Surrogate-model predictions

ML-r2SCAN+rVV10 predicts that the fcc Co(110)/trigonal HfS<sub>2</sub>(0001) interface (remark: this method failed a lab check: work of separation) has a work of separation of 1.23 J/m².

ML-r2SCAN+rVV10 gives the hexagonal Sc<sub>5</sub>Si<sub>3</sub>(10-10)/fcc Al(111) interface a work of separation of 2.49 J/m².